Surrogate-model predictions

ML-estimated HSE06 predicts that a Se–K defect pair (Se_O–K_Mg) in magnesium oxide (remark: shallow levels aren't counted) has a (3+/4+) charge transition level above the VBM of 0.16 eV.
estimated r²SCAN predicts that Ti migration by the interstitial mechanism in SiC (P63mc) (4H, charge +3) has a migration barrier of 2.67 eV.
ML-estimated HSE06 predicts that a Zn–Zn defect pair (Zn_Ti–Zn_Ti) in anatase (titanium dioxide) (remark: shallow levels aren't counted) has a (2-/0) charge transition level above the VBM of 1.32 eV.
estimated HSE06 predicts that a K–Mg defect pair (K_i–Mg_Cu) in cuprite cuprous oxide has an association energy for neutral defects (positive if bound) of -0.81 eV.
surrogate HSE06 gives a Na–In defect pair (Na_Hf–In_Hf) in monoclinic hafnium oxide (P21/c) an association energy for neutral defects (positive if bound) of 0.86 eV.
estimated HSE06 predicts that a Hf–C defect pair (Hf_Zn–C_O) in zinc oxide (remark: shallow levels aren't counted) has a (2+/4+) charge transition level above the VBM of 0.04 eV.
ML-predicted HSE06 predicts that a Na–C defect pair (Na_i–C_N) in beta-silicon nitride has an association energy for (C_N–Na_i)•• from C_N• + Na_i• (positive if bound) of -0.63 eV.
ML-predicted HSE06 gives Be on Y's site next to Ca on Y's site in cubic Y2O3 (Ia-3) an association energy for neutral defects (positive if bound) of 1.15 eV.